| Crystal | Symmetry | Theory | High-frequency dielectric constant |
|---|---|---|---|
| Ba9HLi7N5P3 | P21 | ML-r2SCAN and r2SCAN+rVV10 | 6.9 |
| F17GeNiV3 | Imm2 | ML-HSE | 2.4 |